Predictions of a model fitted to DFT for known or invented materials (not first-principles results).

Task: estimate the ML-HSEsol result for CsK2LuTe3 (space group C2/m).
Answer: electronic permittivity 3.83

Task: estimate the ML-HSE result for RbPa3O8 (space group P-3m1).
Answer: electronic permittivity 4.22

Q: What does ML-HSE give for Ra6Co(CN2)2N3 (space group P21212)?
A: The electronic permittivity is 5.16.

Task: estimate the ML-HSE result for NaHoF4 (space group P3112).
Answer: electronic permittivity 2.18

Task: estimate the ML-HSE result for cubic pyrochlore Ca2Nb2O7.
Answer: electronic permittivity 4.70

Q: What does ML-r2SCAN+rVV10 and HSE06 give for Pb2IClF2 (space group P4/nmm)?
A: The electronic permittivity is 4.83.

Q: What does ML-r2SCAN and r2SCAN+rVV10 give for Ba2HfPI2N (space group P-1)?
A: The electronic permittivity is 5.94.

Q: What does ML-HSE give for AgAlCr4Se8 (space group F-43m)?
A: The electronic permittivity is 9.1.

Q: What does ML-r²SCAN give for SrLaAl2OF9 (space group P21/c)?
A: The electronic permittivity is 2.37.

Q: What does ML-HSE give for Cs9Po2Bi3Se13 (space group P-1)?
A: The electronic permittivity is 5.11.

Q: What does ML-r2SCANh give for TaBiO4 (space group F222)?
A: The electronic permittivity is 5.07.

Task: estimate the ML-r2SCAN and HSE06 result for Gd(SO3)Cl (space group Pnma).
Answer: electronic permittivity 2.87